Estimated by a model fitted to DFT

InGaZnO4 (space group P2/m), P on In's site next to interstitial Li, an ordered alloy by estimated HSE06 → binding energy for P(In) (q = 0) + Liᵢ (q = +1) → (P(In)–Liᵢ) (q = +1) (positive if bound) 0.5 eV
4H-CSi, Si-site Bi paired with antisite Si on the C sublattice (Bi(Si)–Si(C)) by ML-HSE06 (remark: shallow levels aren't counted) → (+/−) level relative to the valence band maximum 2.36 eV
Ge, Si substitutional paired with a Te substitutional (Si(Ge)–Te(Ge)) by estimated HSE06 → binding energy for neutral pair from neutral constituents (positive if bound) -0.08 eV
alpha-Al2O3 (space group R-3c), interstitial Be next to interstitial C by surrogate HSE06 (remark: shallow levels aren't counted) → (6+/4+) level relative to the valence band maximum 1.5 eV
hexagonal La₂O₃ (space group P-3m1, #164), La-site Ag paired with La-site Ta (Ag(La)–Ta(La)) by ML-predicted HSE06 → binding energy for Ag(La) (q = 0) + Ta(La) (q = +2) → (Ag(La)–Ta(La)) (q = +2) (positive if bound) 0.54 eV
rutile SnO2 (space group P42/mnm), vacancy of Sn next to interstitial Ni by estimated HSE06 → binding energy for Fermi level in the middle of the gap (positive if bound) 3.28 eV
diamond cubic Si (space group Fd-3m), Ge on Si's site next to Pt on Si's site by ML-predicted HSE06 (remark: shallow levels aren't counted) → (+/0) level relative to the valence band maximum 0.34 eV
ordered zinc-blende Si₀.₅Ge₀.₅, migration of the Ta interstitial, +4 charge state by surrogate r2SCAN → migration barrier 2.03 eV
AlN, migration of the Ge interstitial, +2 charge state by ML-r2SCAN → migration barrier 1.19 eV
monoclinic HfO₂, Hf-site C paired with Hf-site Lu (C(Hf)–Lu(Hf)) by surrogate HSE06 (remark: shallow levels aren't counted) → (2+/+) level relative to the valence band maximum 0.54 eV
antiferrodistortive O₃SrTi, Ti-site Sn paired with a Sr-site vacancy (Sn(Ti)–V(Sr)) by ML-predicted HSE06 → binding energy for neutral pair from neutral constituents (positive if bound) -0.01 eV
GaN (space group P63mc), Mn migration by the interstitial mechanism, wurtzite, charge +1 by ML-predicted HSE06 → migration barrier 1.27 eV
beta-Ga₂O₃ (space group C2/m, #12), Ga-site Cd paired with interstitial Ga (Cd(Ga)–Gaᵢ) by surrogate HSE06 (remark: shallow levels aren't counted) → (2+/0) level relative to the valence band maximum 4.1 eV
wurtzite ZnO (space group P63mc), Mg on Zn's site next to interstitial Mn by ML-predicted HSE06 → binding energy for neutral pair from neutral constituents (positive if bound) 0.04 eV
cubic Sc2O3 (space group Ia-3), Ag on Sc's site next to P on Sc's site by ML-estimated HSE06 (remark: shallow levels aren't counted) → (0/2−) level relative to the valence band maximum 4.33 eV
MoS2 (space group P63/mmc), H migration by the interstitial mechanism, bulk 2H, charge -1 by ML-r2SCAN → migration barrier 0.72 eV
BN (space group F-43m), O on N's site next to interstitial Ni by ML-predicted HSE06 (remark: shallow levels aren't counted) → (2+/+) level relative to the valence band maximum 1.64 eV
rhombohedral AlLaO₃, migration of the As interstitial, -1 charge state by ML-r2SCAN → migration barrier 0.99 eV
anatase (O₂Ti), Ti-site Y paired with Ti-site Zn (Y(Ti)–Zn(Ti)) by surrogate HSE06 (remark: shallow levels aren't counted) → (+/0) level relative to the valence band maximum 0.91 eV
monoclinic O₂Zr (space group P2₁/c, #14), O-site Cl paired with a Li interstitial (Cl(O)–Liᵢ) by ML-predicted HSE06 → binding energy for Cl(O) (q = +1) + Liᵢ (q = +1) → (Cl(O)–Liᵢ) (q = +2) (positive if bound) -0.02 eV
zinc-blende ZnS (space group F-43m), Ca on Zn's site next to Fe on Zn's site by ML-predicted HSE06 → binding energy for Ca(Zn) (q = 0) + Fe(Zn) (q = -1) → (Ca(Zn)–Fe(Zn)) (q = -1) (positive if bound) 0.07 eV
CuAu-I ordered In₀.₅Ga₀.₅As, In-site Ti paired with an As-site vacancy (Ti(In)–V(As)), modeled as an ordered alloy by surrogate HSE06 → binding energy for Ti(In) (q = +1) + V(As) (q = +1) + 2 e⁻ → (Ti(In)–V(As)) (q = 0) (positive if bound) -0.08 eV
alpha-quartz O₂Si (space group P3₂21, #154), Si-site P paired with interstitial Si (P(Si)–Siᵢ) by ML-estimated HSE06 (remark: shallow levels aren't counted) → (+/0) level relative to the valence band maximum 5.62 eV
HfZrO4 (space group Pc), Ta migration by the interstitial mechanism, ordered ferroelectric, charge +3 by ML-estimated r2SCAN → migration barrier 2.19 eV